Machine-learning estimates, not calculations

A defect pair of an Al atom occupying a Si lattice site and a Re atom occupying a Si lattice site in alpha-quartz SiO2 was studied in surrogate hybrid DFT (HSE06) (remark: shallow levels aren't counted), where its double donor level (+2/+1) above Ev equals 1.28 eV.

A defect pair of a Ge atom occupying a B lattice site and a Ta atom occupying a B lattice site in h-BN was studied in ML-predicted hybrid DFT (HSE06) (remark: shallow levels aren't counted), where its triple donor level (+3/+2) above Ev equals 1.14 eV.

Within surrogate hybrid DFT (HSE06), interstitial C next to interstitial vanadium (V, which isn't a vacancy) in C (Fd-3m) (remark: shallow levels aren't counted) is found to have a donor level (+1/0) above Ev of 2.84 eV.

Within surrogate hybrid DFT (HSE06), a defect pair of a F atom occupying an O lattice site and a Te atom occupying an O lattice site in HfSiO4 (I4_1/amd, no. 141) (remark: shallow levels aren't counted) is found to have a transition level (+4/+3) above Ev of 0.37 eV.